# A fitted model's guesses for possibly hypothetical materials (not first-principles results)

NiTe2–MoSi2N4 monolayer interface; ML-r²SCAN+rVV10; energy per unit area to separate the interface into unrelaxed slabs: 0.29 J/m^2
Al(111)–SnS2 monolayer interface; ML-r²SCAN+rVV10; energy per unit area to separate the interface into unrelaxed slabs: 6.66 J/m^2
monolayer GaS on MoSi2(110); ML-r²SCAN+rVV10; energy per unit area to separate the interface into unrelaxed slabs: 0.58 J/m^2
TaC(100)–MoS2 monolayer interface; ML-r²SCAN+rVV10; energy per unit area to separate the interface into unrelaxed slabs: 0.79 J/m^2
Tl(0001)–GaTe monolayer interface; ML-r²SCAN+rVV10; energy per unit area to separate the interface into unrelaxed slabs: 0.37 J/m^2
Pt(100)–MoSe2 monolayer interface; ML-r²SCAN+rVV10; energy per unit area to separate the interface into unrelaxed slabs: 1.43 J/m^2
Y(10-10)–WS2 monolayer interface; ML-r²SCAN+rVV10; energy per unit area to separate the interface into unrelaxed slabs: 1.78 J/m^2
Co(10-10)–SnO monolayer interface; ML-r²SCAN+rVV10; energy per unit area to separate the interface into unrelaxed slabs: 1.62 J/m^2
monolayer WSe2 on NiTe2; ML-r²SCAN+rVV10; energy per unit area to separate the interface into unrelaxed slabs: 0.30 J/m^2
PtTe–MoSi2N4 monolayer interface; ML-r²SCAN+rVV10; energy per unit area to separate the interface into unrelaxed slabs: 0.30 J/m^2
monolayer SnS on In(101); ML-r²SCAN+rVV10; energy per unit area to separate the interface into unrelaxed slabs: 0.50 J/m^2
Hf(0001)–ZrS2 monolayer interface; ML-r²SCAN+rVV10; energy per unit area to separate the interface into unrelaxed slabs: 3.24 J/m^2